# Estimates from a network trained on simulations for materials that may not exist (not simulated directly)

With ML-r2SCAN+rVV10, we obtain for P-3m1 ZrTe2(0001) on P-3m1 Ge2Sb2Te5(0001) a minimum distance across the interface d_min of 3.75 Å.
Calculations on Ba3MgNb2O9(11-20) [P-3m1] with a CuI(110) [F-43m] overlayer with ML-r2SCAN+rVV10 yield a minimum distance across the interface d_min of 1.93 Å.
With ML-r2SCAN+rVV10, we obtain for YBO3(100) [Cmcm] with a Zr2InN(0001) [P63/mmc] overlayer a minimum distance across the interface d_min of 2.21 Å.
With ML-r2SCAN+rVV10, we obtain for Ba3MgNb2O9(01-11) [P-3m1] with a NaCl(110) [Fm-3m] overlayer a minimum distance across the interface d_min of 2.31 Å.
Calculations on I-42d AgAlS2(101) on Fm-3m SnTe(100) with ML-r2SCAN+rVV10 yield a minimum distance across the interface d_min of 2.65 Å.
With ML-r2SCAN+rVV10, we obtain for Li3Sb(110) [Fm-3m] with a SmRh(110) [Pm-3m] overlayer a minimum distance across the interface d_min of 2.58 Å.
With ML-r2SCAN+rVV10, we obtain for Ru(10-10) [P63/mmc] with a Gd3BiO3(100) [C2/m] overlayer a minimum distance across the interface d_min of 2.17 Å.
With ML-r2SCAN+rVV10, we obtain for B6O(0001) [R-3m] with a CoSi2(111) [Fm-3m] overlayer a minimum distance across the interface d_min of 1.97 Å.
With ML-r2SCAN+rVV10, we obtain for BaTiO3(100) [P4mm] with a Rh(110) [Fm-3m] overlayer a minimum distance across the interface d_min of 2.04 Å.
With ML-r2SCAN+rVV10, we obtain for La4O4Se3(010) [Amm2] with a NdSF(001) [P4/nmm] overlayer a minimum distance across the interface d_min of 2.44 Å.
With ML-r2SCAN+rVV10, we obtain for ZrSe2(0001) [P-3m1] with a Ca2Si(100) [Pnma] overlayer a minimum distance across the interface d_min of 2.83 Å.
With ML-r2SCAN+rVV10, we obtain for CuCl(110) [F-43m] with an Au2O3(110) [Fdd2] overlayer a minimum distance across the interface d_min of 1.80 Å.
Calculations on ThN(110) [Fm-3m] with a Li3P(10-11) [P63/mmc] overlayer, coincidence cell 2 with ML-r2SCAN+rVV10 yield a minimum distance across the interface d_min of 1.98 Å.
Calculations on GeSe(100) [Pnma] with a Nb6C5(110) [C2/m] overlayer with ML-r2SCAN+rVV10 yield a minimum distance across the interface d_min of 2.24 Å.
Calculations on NbB2(0001) [P6/mmm] with a KLaO2(10-14) [R-3m] overlayer, coincidence cell 3 with ML-r2SCAN+rVV10 yield a minimum distance across the interface d_min of 1.99 Å.
With ML-r2SCAN+rVV10, we obtain for AgCd2GaS4(100) [Pmn21] with a Ga2Te5(101) [I4/m] overlayer a minimum distance across the interface d_min of 2.36 Å.